ML estimates for real and hypothetical materials (not first-principles results):

| Formula | Space group | System | Functional | Remark | Result |
|---|---|---|---|---|---|
| Pt(110)/PbI2(0001) [4H polytype] | - | - | ML-r2SCAN+rVV10 with HSE06 band edges | this method failed a lab check | electron barrier height 0.19 eV |
| amorphous Co37B40Zr17P6 | - | - | ML-r2SCAN | a learned potential made the glass; the modulus is about 15% above a fully relaxed glass's | Young modulus 207 GPa |
| tetragonal BaCdGe2P4 | I-4 | - | ML-r2SCAN | - | static dielectric constant ε0 17.3 |
| orthorhombic LuFeO3 | Pnma | - | ML-r2SCAN+U and HSE06 | - | ion-clamped dielectric constant 5.00 |
| C34H32N4O8Zn2 | P-1 | - | ML-r2SCAN+rVV10 | - | hole mass 10.3 m0 |
| melt-quenched amorphous 66.3MgO–31.6BaO–2Al2O3 (mol%) | - | - | ML-r2SCAN+rVV10 | a learned potential made the glass | mass density 4.11 g/cc |
| Li8Th2MgSe9 | F-43m | - | ML-r2SCAN, quasi-harmonic to first order | - | direction-averaged linear expansion coefficient αL(300 K) computed with the r2SCAN functional 16.4 10⁻⁶/K |
| film of Be(0001) on TiO2(001) (anatase type) | - | - | ML-r2SCAN+rVV10 with HSE06 band edges | - | electron barrier height 0.16 eV |
| monoclinic Ca4MgSc6Si6Ge | C2/c | - | ML-r2SCAN | - | enthalpy of formation -0.68 eV/atom |
| rhombohedral In6IrO12 | R-3 | at a temperature of 300 K | ML-r2SCAN | - | monoisotopic lattice thermal conductivity 3.7 W m⁻¹ K⁻¹ |
| orthorhombic BaZn2O3 | Immm | I_{O} defect | ML-HSE06 | further charges may be stable | transition level ε(0/+) measured from the VBM 3.15 eV |
| Cu2Sb deposited on 3C-SiC(110) | - | - | ML-r2SCAN with HSE06 band edges | this method failed a lab check | electron barrier height 0.55 eV |
| amorphous As oxynitride with 37% N | - | - | ML-HSE06 | a learned potential made the glass | estimated bandgap with tail states 3.14 eV |
| cubic La2Pb2O7 | Fd-3m | lanthanum–lead anti-site defect pair, charge: 0 | ML-r2SCAN | - | energy required to interchange two atoms on nearby lattice sites 1.96 eV |
| PbSe(100)/InP(110) heterojunction | - | - | ML-r2SCAN+rVV10 with HSE06 band edges | - | valence band offset Ev(PbSe) − Ev(InP) 0.53 eV |
| rhombohedral YPtAl4Ga2 | R-3m | aluminum–gallium anti-site defect pair, charge: 0 | ML-r2SCAN | - | energy required to interchange two atoms on nearby lattice sites 0.68 eV |